Estimated by a model fitted to DFT

Calculations on Bi(0001)/Si-terminated CoSi(111) with ML-predicted r²SCAN+rVV10 (remark: this method has passed no lab check, and failed one on pairs that react) yield a work of separation of 1.44 J m-2.
Calculations on YOF(01-12) (R-3m) covered by SnSe2(0001) (P-3m1) with ML-predicted r²SCAN+rVV10 yield a work of separation of 0.43 J m-2.
With ML-predicted r²SCAN+rVV10, we obtain for P2/c ScTaO4(110) on F-43m GaSb(110) a work of separation of 0.47 J m-2.
Calculations on Pnma NiSi(001) on Pnma LaBO3(101) with ML-predicted r²SCAN+rVV10 (remark: this method failed a lab check: work of separation) yield a work of separation of 1.08 J m-2.
Calculations on Pt(100) (Fm-3m) covered by VN(100) (Fm-3m) with ML-predicted r²SCAN+rVV10 yield a work of separation of 3.28 J m-2.
With ML-predicted r²SCAN+rVV10, we obtain for Cu(111)/NaF(110) (remark: this method failed a lab check: a work of adhesion's change between two substrates) a work of separation of 0.54 J m-2.
Calculations on HfO2(010) (Pbca) covered by Nb3Si(100) (P42/n) with ML-predicted r²SCAN+rVV10 (remark: this method failed a lab check: work of separation) yield a work of separation of 2.8 J m-2.
With ML-predicted r²SCAN+rVV10, we obtain for TiN(100) (Fm-3m) covered by PrPt2(111) (Fd-3m) a work of separation of 1.85 J m-2.
Calculations on Pm-3m HoRh(110) on C2/c Ta2O5(110) with ML-predicted r²SCAN+rVV10 (remark: this method failed a lab check: work of separation) yield a work of separation of 2.17 J m-2.
With ML-predicted r²SCAN+rVV10, we obtain for La(110) (Fm-3m) covered by MgAu(110) (Pm-3m) a work of separation of 1.81 J m-2.
Calculations on MgWO4(110) (P2/c) covered by NaH(100) (Fm-3m) with ML-predicted r²SCAN+rVV10 yield a work of separation of 0.55 J m-2.
With ML-predicted r²SCAN+rVV10, we obtain for Im-3m Nb(110) on Pmmn Cu3Sn(100) a work of separation of 3.38 J m-2.
With ML-predicted r²SCAN+rVV10, we obtain for Rb2HgO2(001) (I4/mmm) covered by MgGeAs2(100) (I-42d) a work of separation of 0.64 J m-2.
Calculations on P6/mmm NdGa2(10-11) on R-3 CaSnO3(01-12) with ML-predicted r²SCAN+rVV10 (remark: this method failed a lab check: work of separation) yield a work of separation of 1.75 J m-2.
With ML-predicted r²SCAN+rVV10, we obtain for Fm-3m LaSe(100) on I4/mcm CuAl2(211) a work of separation of 1.47 J m-2.
With ML-predicted r²SCAN+rVV10, we obtain for TiC(100) (Fm-3m) covered by Tc(0001) (P63/mmc) a work of separation of 3.77 J m-2.